Wherever a method is named below, the value is a machine-learned estimate of what it would give, not a calculation or measurement. Some random noise has been added.

With exchange and correlation described by ML-estimated r2SCAN, the bulk-to-interface transfer energy (dopant energy at the best interface site minus that in the semiconductor) for one Pt atom in an interstitial position at the boundary between Si(111) and a film of LaGe (relaxed from COD 7222537) (remark: an idealized interface) is -2.6 eV.
System: S_i-Co_i in 2H-tungsten(IV) sulfide (P63/mmc); functional: ML-estimated HSE06; pairing energy (neutral defects, > 0 is attractive): 1.0 eV.
The table lists the ML-estimated HSE06 association energy for neutral pair from neutral constituents (energy released on pairing) for As on N's site next to interstitial Mn in wurtzite AlN (P63mc) as 1.4 eV.
Question: For As on Si's site next to Ca on Ge's site in zinc-blende SiGe (F-43m, an ordered alloy), what is the E_b (energy released on pairing) for neutral pair from neutral constituents in ML-estimated HSE06? Answer: about 1.9 eV.
The table lists the ML-estimated r2SCAN segregation energy per atom (most stable interface position minus a position inside the semiconductor) for Te at a site normally held by Si at the interface of AuCu on Si(100) (remark: an idealized interface) as about -1.6 eV.
Using ML-estimated r2SCAN, we find that the relaxed separation energy per unit area for Cu(001) deposited over a sheet density of 4.2e14 O atoms per cm² on TiSi-ended Ti5Si3(0001) (remark: not checked against measurements) is about 1.4 J/m^2.
In the ML-estimated r2SCAN+rVV10 description of the Ag(001)/TiN(110) stack with 1 ML of C between the layers (remark: this method has passed no lab check, and failed one on pairs that react), the work of separation is 1.6 J/m^2.
The ML-estimated r2SCAN number for the solute segregation energy (energy with the dopant at its preferred interface site less that with it in the semiconductor) of Mo2C on SiGe(100) with the B_i defect at the interface (remark: an idealized interface) is -3.5 eV.
ML-estimated r2SCAN+rVV10 puts the relaxed adhesion energy (work per area to split the interface, minimized over which surface keeps the impurity) for the CuAu(101)/Li3PO4(110) boundary decorated with S at 13.0 atoms per nm² (remark: this method failed a lab check: a work of adhesion's change between two substrates) at 0.2 J/m^2.
The ML-estimated HSE06 result for the complex binding energy (> 0 is attractive) for neutral pair from neutral constituents of a complex of a vacancy on the oxygen sublattice and a lithium interstitial in tetragonal SrTiO$_{3}$ (#140) is 1.0 eV.
For a system consisting of a substitutional Mg impurity at the Al site paired with a Li interstitial defect in θ-alumina (No. 12), the ML-estimated HSE06 association energy (neutral defects, positive = bound) is about 5.8 eV.
For the Zn(Si)-F(i) complex in diamond cubic Si (Fd-3m), the binding energy Eb (> 0 is attractive) for neutral pair from neutral constituents at the ML-estimated HSE06 level of theory is 1.58 eV.
For Li on Si's site next to interstitial Sc in zinc-blende SiGe (F-43m, an ordered alloy), we find the ML-estimated HSE06 binding energy E_b for neutral defects (isolated defects minus complex) to be 2.67 eV.
We report the ML-estimated r2SCAN segregation energy per dopant atom for an interstitial Cr atom in the interfacial region of BaGe/Si(100) (remark: an idealized interface) as -1.3 eV.
System: W(110) on Ti-ended Ti5Si3(0001) with H at an areal density of 6.3 nm^-2 between them (remark: not checked against measurements); functional: ML-estimated r2SCAN; work of separation (relaxed separated slabs minus the joined interface, per unit area, with the impurity on its preferred side): 2.7 J/m^2.
Using ML-estimated HSE06, we find that the binding energy of the complex (neutral defects, isolated defects minus complex) for the Ta–Pd complex (Ta_i–Pd_Ge) in α-Ge is 2.04 eV.
What does ML-estimated r2SCAN give for the relaxed work of adhesion of polar orthorhombic hafnia-type HfO2(110) coated with Cd(0001), with 0.90 ML of C at the boundary (remark: not checked against measurements)? about 0.26 J/m^2.
